Properties predicted by machine learning for real and hypothetical materials.

With ML-r²SCAN, we obtain for La2NiAuC in P4/mmm a bulk modulus under hydrostatic loading of 92 GPa.
With ML-r2SCAN+rVV10, we obtain for In2Ga2SbP3 in P-43m a bulk modulus under hydrostatic loading of 69 GPa.